Q: What does ML-r2SCAN+rVV10 give for the (0001) face of BeH2 (P-3m1)?
A: The ionization energy is 7.8 eV.

Q: What does ML-r2SCAN+rVV10 give for Ge(100) (Fd-3m) grown on SiB3(010) (Imma) (remark: this method failed a lab check)?
A: The work of interfacial separation is 2.4 J m⁻².

Q: What does ML-r2SCAN+rVV10 give for Pt2InTe3 (P-3m1)?
A: The formation energy from the elements is -0.4 eV/atom.

Task: estimate the ML-r2SCAN+rVV10 result for the (102) surface of MgZn2CdTe4 (I-42m) (from the bulk band edges).
Answer: ionization energy 5.6 eV

Q: What does ML-HSE06 give for Bi4OZn6 (P4/mnc)?
A: The estimated band gap is 0.0 eV.

Task: estimate the ML-r2SCAN with HSE06 band edges result for Nb3Ga2 on a diamond(111) substrate (remark: this method failed a lab check).
Answer: n-type SBH 4.0 eV

Q: What does ML-r2SCAN give for Ni66Co27Al7 metallic glass (remark: a learned potential made the glass; the modulus is about 15% above a fully relaxed glass's)?
A: The E is 136 GPa.

Task: estimate the ML-r2SCAN result for As3Ru2WO12 (I4/m) (remark: without LO-TO splitting).
Answer: highest phonon wavenumber at q = 0 (without LO–TO splitting) 852 1/cm

Task: estimate the ML-HSE06 result for the (010) face of As3FeO9 (Cc) (from the bulk band edges).
Answer: ionization energy 10.5 eV

Task: estimate the ML-r2SCAN with HSE06 band edges result for Ru vacancy in RuW2Se4 (P-1) (remark: further charges may be stable).
Answer: transition level ε(-1/0) measured from the VBM 0.6 eV

Task: estimate the ML-r2SCAN+rVV10 with HSE06 band edges result for monolayer GeS on Ta(110) (remark: this method failed a lab check).
Answer: n-type SBH 1.2 eV

Task: estimate the ML-r2SCAN+rVV10 with HSE06 band edges result for the V_Ba defect in BaPdSe2 (Cmcm) (under the most favorable growth conditions for the defect) (remark: further charges may be stable).
Answer: E_form (E_F at midgap) 1.6 eV

Task: estimate the ML-HSE06+SOC result for the junction between InGaP (In content 6.25%) and AlAs on a (001) GaAs substrate (remark: this method failed a lab check).
Answer: valence band offset E_v(In0.0625Ga0.9375P) − E_v(AlAs) 0.3 eV

Task: estimate the ML-r2SCAN result for AgLaO7Ta2 (I-4m2).
Answer: electron effective mass m* 0.5 m_e

Q: What does ML-r2SCAN+rVV10 with HSE06 band edges give for a PtCoO2(0001) (R-3m)/CaF2(111) (Fm-3m) Schottky contact (remark: this method failed a lab check)?
A: The n-type SBH is 3.3 eV.

Task: estimate the ML-RPBE result for the (100) face of PY (Fm-3m).
Answer: adsorption energy of OH calculated with the RPBE functional 0.1 eV

Q: What does ML-r2SCAN give for the (011) face of AsBiPb2 (C2221)?
A: The work function is 4.0 eV.

Task: estimate the ML-r2SCAN result for B5GaNi12 (Immm).
Answer: plasma energy 2.7 eV

Task: estimate the ML-r2SCAN result for the (112) face of Ca2CoCu5O8 (P-4m2).
Answer: specific surface energy 1.1 J m⁻²

Q: What does ML-HSE06 give for F6GeY (R-3)?
A: The ion-clamped dielectric constant is 2.2.

Task: estimate the ML-r2SCAN+U result for Bi3Nb7Ni8O36Ti3 (P21) (calculated at 300 K).
Answer: isotopically pure lattice thermal conductivity 2.4 W/mK

Task: estimate the ML-r2SCAN result for Ag6As10NdSi6 (P-3m1).
Answer: bulk modulus B_0 70 GPa

Task: estimate the ML-r2SCAN+rVV10 result for As2F6Mg3O6Sb2 (Fmm2).
Answer: bulk modulus B_0 65 GPa

Q: What does ML-r2SCAN give for the (10-10) face of AlCMn2Si3Y4 (R-3)?
A: The work function is 3.3 eV.